| Crystal | Symmetry | Case | Functional | Surface energy [J/m2] |
|---|---|---|---|---|
| Ga3Sc | Pm-3m, No. 221 | (211) facet | ML-r²SCAN | 0.99 |
| B8Ca2Co11P2Sr4 | Pmma, No. 51 | (001) facet | ML-r²SCAN | 0.68 |
| AgBiS2 | Fd-3m, No. 227 | (100) facet | ML-r2SCAN+rVV10 | 0.50 |
| MgSi2Th | Cmcm, No. 63 | (112) facet | ML-r²SCAN | 0.99 |
| CuGa2Sc | P2_1, No. 4 | (10-1) facet | ML-r2SCAN+rVV10 | 1.50 |
| AlZnZr2 | I4/mmm, No. 139 | (111) facet | ML-r²SCAN | 1.82 |
| NNi2Pd | P4/mmm, No. 123 | (112) facet | ML-r²SCAN | 1.49 |
| HgGe(VO4)2 | C2/m | (001) surface | ML-r²SCAN | 0.47 |